Values estimated by a neural network for known or invented materials

ML-DFT (r2SCAN) gives Ba2CuReO6 in I4/mmm a Poisson's ratio of 0.323.

ML-DFT (r2SCAN) gives tetragonal SrTe3O8 in P42/m, no. 84 a Poisson's ratio of 0.325.

ML-DFT (r2SCAN) gives monoclinic SrFeO4 in C2/c, no. 15 a Poisson's ratio of 0.322.

ML-DFT (r2SCAN) predicts that trigonal KAlCr2O8 in P-3m1, no. 164 has a Poisson's ratio of 0.232.

ML-DFT (r2SCAN) predicts that orthorhombic MnIr5 in Cmmm, no. 65 has a Poisson's ratio of 0.240.

ML-DFT (r2SCAN) gives tetragonal Si2Pd5Rh5 in P-4m2, no. 115 a Poisson's ratio of 0.348.

ML-DFT (r2SCAN) gives monoclinic Ce11Ni4Ge6 in C2/m, no. 12 a Poisson's ratio of 0.270.

ML-r²SCAN+rVV10 predicts that tetragonal LiAl3As2Te2 in P-4m2, no. 115 has a Poisson's ratio of 0.277.

ML-r²SCAN+U gives Sr6InCr(SbO3)6 in R-3 a Poisson's ratio of 0.275.

ML-DFT (r2SCAN) gives orthorhombic Y2Pt2Ga in Immm, no. 71 a Poisson's ratio of 0.346.

ML-DFT (r2SCAN) gives phenakite-type BeP2N4 a Poisson's ratio of 0.226.

ML-r²SCAN+U gives orthorhombic CaCoMnO4 in Imma, no. 74 a Poisson's ratio of 0.377.

ML-DFT (r2SCAN) predicts that tetragonal LaCr8 in I4/mmm, no. 139 has a Poisson's ratio of 0.186.

ML-DFT (r2SCAN) predicts that trigonal Sn2TaF9 in P-3m1, no. 164 has a Poisson's ratio of 0.311.

ML-DFT (r2SCAN) gives rhombohedral Ba4PtO6 in R-3c, no. 167 a Poisson's ratio of 0.303.

ML-DFT (r2SCAN) predicts that cubic Y3Ni6Rh2 in Im-3m, no. 229 has a Poisson's ratio of 0.312.

ML-r²SCAN+rVV10 gives triclinic Ni9H13BrNO2P in P-1, no. 2 a Poisson's ratio of 0.314.

ML-DFT (r2SCAN) predicts that trigonal Ca2Bi3OsO10 in P-3, no. 147 has a Poisson's ratio of 0.315.

ML-DFT (r2SCAN) predicts that monoclinic Ti4V8MoAs10 in Cm, no. 8 has a Poisson's ratio of 0.234.

ML-r²SCAN+rVV10 predicts that La4AgSe2S in P2/m has a Poisson's ratio of 0.323.

ML-r²SCAN+rVV10 gives monoclinic La4SnTeSe2 in P2/m, no. 10 a Poisson's ratio of 0.271.

ML-DFT (r2SCAN) predicts that orthorhombic BaFeAl2 in Pmc21, no. 26 has a Poisson's ratio of 0.247.

ML-DFT (r2SCAN) gives Hf6Mg3Ni3Ru2Pt16 in P2 a Poisson's ratio of 0.306.

ML-DFT (r2SCAN) predicts that triclinic LiMg2CoFeS5 in P1, no. 1 has a Poisson's ratio of 0.348.